# Predictions of a model fitted to DFT (not calculations)

Formula  Space group  Method  Remark  Result
triclinic Ba2CaLa2Fe4Ge8  P1, no. 1  ML-r2SCAN  -  product of electrical resistivity ρ and carrier mean free path λ 64.2 ×10⁻¹⁶ Ω m²
monoclinic BaCuTe2  P21/c, no. 14  ML-HSE06  -  R (below Eg) 0.249
orthorhombic Pr2Sn3  Immm, no. 71  ML-r2SCAN  -  absorptive part of the interband relative permittivity at 5 eV 8.03
skutterudite IrAs3(110) contacted by orthorhombic Zr3AlN(021)  -  ML-r2SCAN+rVV10 with HSE06 band edges  this method failed a lab check  barrier height ΦBp -0.28 eV
orthorhombic TbCoGe2  Cmcm, no. 63  ML-r2SCAN  -  absorptive part of the interband relative permittivity at 3 eV 12.4
SrCaMgN2  I4mm  ML-r2SCAN  -  maximum effective transverse piezoelectric coefficient e31,f 0.84 C/m2
tetragonal SrBaTi2N4  P4mm, no. 99  ML-r2SCAN  -  maximum shear piezoelectric response d_shear 14.8 pC/N
LiAgAu6  P-6m2  ML-r2SCAN  -  unscreened plasma energy (minimum over polarisation directions) 7.06 eV
triclinic Rb3Fe2Cl8  P-1, no. 2  ML-r2SCAN  -  Curie–Weiss temperature 11 K
cubic Sr3Ca6Mn4Ru2Au6  Fm-3m, no. 225  ML-r2SCAN  -  plasmonic quality factor −ε1/ε2 at 633 nm 0.37
monoclinic Mg3Ag4Si2  C2/m, no. 12  ML-r2SCAN  -  reflectivity (633 nm) 58.1 %
F-43m CdS(111)A on Cmmm BiTi8O7(010)  -  ML-r2SCAN+rVV10  -  shortest interfacial contact distance 2.48 Å